Surrogate-model predictions

crystal & theory & work of separation W_sep [J/m²] \\
\hline
hexagonal Ti2InN(0001)/hexagonal Y5Ge3(0001) & ML-predicted r2SCAN+rVV10 & 3 \\
tetragonal Nb3B2(110)/bcc W(110) & ML-predicted r2SCAN+rVV10 & 7 \\
orthorhombic Te2SO7(010)/chalcopyrite CuInTe2(001) & ML-predicted r2SCAN+rVV10 & 0.4 \\
D03 Fe3Al(110)/cubic NdB6(111) & ML-predicted r2SCAN+rVV10 & 2.7 \\